ML-r2SCAN meta-GGA gives Ca2Sc3S6 in C2/m a G of 46.6 GPa.
ML-r2SCAN with hybrid band edges gives amorphous Si0.7Ta0.3O2.15 on 4H-SiC (remark: a learned potential made the glass; this method failed a lab check) a ΔE_c (Si0.7Ta0.3O2.15 relative to 4H-SiC) of 1.53 eV.